{"compound": "melt-quenched amorphous Te₀.₆₈Nb₀.₂₆Ti₀.₀₆O₂.₁₃", "method": "ML-DFT (r2SCAN)", "remark": "a learned potential made the glass", "ε_s": 25.8}
{"compound": "(100) Sr₃Ga₁₁ surface", "space_group": "Immm", "method": "ML-DFT (r2SCAN)", "WF [eV]": 3.72}
{"compound": "MoAl₅ contact on AlGaSb₂(001)", "method": "ML-r²SCAN with HSE06 band edges", "remark": "this method failed a lab check", "n-type Schottky barrier height [eV]": 0.40}
{"compound": "(0001) ZnP₄O₁₁ surface", "space_group": "P3m1", "method": "ML-DFT (r2SCAN)", "specific surface energy [J/m2]": 0.75}
{"compound": "a-SiO₂/a-HfO₂ heterostructure with a ternary oxide interlayer of 50 cation% B and 50 cation% Mo", "method": "ML-DFT (r2SCAN)", "remark": "a learned potential made the glass; this method failed a lab check; the HfO2 is largely crystalline", "Vth change [V]": -0.224}
{"compound": "(102̄) InSb₃O₆ surface", "space_group": "P2₁", "system": "from the bulk band edges", "method": "ML-hybrid DFT (HSE06)", "E_vac − E_VBM [eV]": 6.17}
{"compound": "CaO", "space_group": "Fm-3m", "system": "(100) surface", "method": "an ML model of the study of adsorption in HSE06+D4 (starting from r²SCAN's structures)", "energy of adsorption of H₂O from the D4-corrected HSE06 hybrid functional [eV]": -0.72}
{"compound": "melt-quenched amorphous Ge₀.₈₉As₀.₀₄P₀.₀₇", "method": "ML-r²SCAN with HSE06's shift", "remark": "a learned potential made the glass; this method failed a lab check", "predicted Tauc bandgap E_g [eV]": 0.46}